Machine-learning estimates for materials that may not exist (not first-principles results):

ML-r²SCAN predicts that the (31-2) surface of Al5S8 [C2/m] has a tensile surface stress τ averaged over in-plane directions of 0.67 N/m.